Surrogate-model predictions

ZnSnP2(110) [I-42d]/Mg2Ge(110) [Fm-3m] interface
functional: ML-estimated r²SCAN+rVV10
work of separation: 1.38 J/m²

I41md TaP(103) on C2/c MgGeO3(110)
functional: ML-estimated r²SCAN+rVV10
remark: this method failed a lab check: work of separation
work of separation: 0.62 J/m²

Au(111) [Fm-3m]/ZnAs(100) [Pbca] interface
functional: ML-estimated r²SCAN+rVV10
remark: this method failed a lab check: work of separation
work of separation: 1.24 J/m²

Ta(110) [Im-3m]/GeTe(100) [Fm-3m] interface
functional: ML-estimated r²SCAN+rVV10
remark: this method failed a lab check: work of separation
work of separation: 3.05 J/m²

Dy2O3(110) [Ia-3]/ZrO2(001) [P42/nmc] interface
functional: ML-estimated r²SCAN+rVV10
work of separation: 1.65 J/m²

CoSi2(110) [Fm-3m]/RbO(011) [Immm] interface
functional: ML-estimated r²SCAN+rVV10
remark: this method failed a lab check: work of separation
work of separation: 0.67 J/m²

SrSnO3(001) [Pnma]/Si3Ge(112) [P-4m2] [diamond structure (110)] interface
functional: ML-estimated r²SCAN+rVV10
work of separation: 2.65 J/m²

Ta2B(211) [I4/mcm]/GaN(10-10) [P63mc] interface
functional: ML-estimated r²SCAN+rVV10
remark: this method failed a lab check: work of separation
work of separation: 2.87 J/m²

Ag(111) on V-terminated SrVO3(001)
functional: ML-estimated r²SCAN+rVV10
remark: this method has passed no lab check, and failed one on pairs that react
work of separation: 0.95 J/m²

Fe3Al(111) [Fm-3m]/Pm(0001) [P63/mmc] interface
functional: ML-estimated r²SCAN+rVV10
work of separation: 3.07 J/m²

B(01-12) [R-3m]/InNbO4(010) [P2/c] interface
functional: ML-estimated r²SCAN+rVV10
work of separation: 3.32 J/m²

YMg(100) [Pm-3m]/Sb2Te3(0001) [R-3m] interface
functional: ML-estimated r²SCAN+rVV10
remark: this method failed a lab check: work of separation
work of separation: 2.62 J/m²

Al(100) [Fm-3m]/ZnSnSb2(100) [I-42d] interface
functional: ML-estimated r²SCAN+rVV10
remark: this method failed a lab check: work of separation
work of separation: 0.93 J/m²

Fe(111) [Im-3m]/V3B4(112) [Immm] interface
functional: ML-estimated r²SCAN+rVV10
work of separation: 5.03 J/m²

BaBiO3(010) [C2/m]/CoF2(100) [P42/mnm] interface
functional: ML-estimated r²SCAN+rVV10
work of separation: 1.11 J/m²

Ru(10-11) [P63/mmc]/Ag3Sn(021) [Pmmn] interface
functional: ML-estimated r²SCAN+rVV10
work of separation: 3.1 J/m²